Surrogate-model predictions

Calculations on the Li-vacancy pair (Li_Al–v_Al) in AlN with ML-estimated HSE06 (remark: shallow levels aren't counted) yield a charge-state transition level (0/-1) referenced to the VBM of 1.67 eV.

With ML-HSE06, we obtain for the La-Si pair (La_C–Si_C) in diamond (C) (remark: shallow levels aren't counted) a charge-state transition level (+1/0) referenced to the VBM of 2.96 eV.

Calculations on Y on Hf's site next to interstitial F in HfZrO4 (Pc) (an ordered alloy) with surrogate HSE06 (remark: shallow levels aren't counted) yield a charge-state transition level (-1/-2) referenced to the VBM of 1.36 eV.

With surrogate HSE06, we obtain for the Ga-Li pair (Ga_O–Liᵢ) in rutile SnO₂ (P4₂/mnm, no. 136) (remark: shallow levels aren't counted) a charge-state transition level (+2/+1) referenced to the VBM of 1.84 eV.

With ML-predicted HSE06, we obtain for the Ti-vacancy pair (Ti_W–v_W) in 2H-WSe₂ (remark: shallow levels aren't counted) a charge-state transition level (-2/-3) referenced to the VBM of 1.34 eV.

Calculations on the Sr-Cu pair (Sr_Hf–Cuᵢ) in polar orthorhombic HfO₂ (Pca2₁, no. 29) with ML-predicted HSE06 (remark: shallow levels aren't counted) yield a charge-state transition level (-1/-3) referenced to the VBM of 5.14 eV.

With ML-estimated HSE06, we obtain for the C-P pair (C_Si–P_Si) in Si (remark: shallow levels aren't counted) a charge-state transition level (0/-1) referenced to the VBM of 0.89 eV.

With estimated HSE06, we obtain for the Nb-S pair (Nb_Zn–S_O) in ZnO (remark: shallow levels aren't counted) a charge-state transition level (+2/+1) referenced to the VBM of 1.95 eV.